Properties predicted by machine learning for possibly hypothetical materials.

* Na3AgO2(110) covered by Ti2AlN(0001): ML-r²SCAN+rVV10 with HSE06 band edges (remark: this method failed a lab check) Schottky barrier to the conduction band 0.50 eV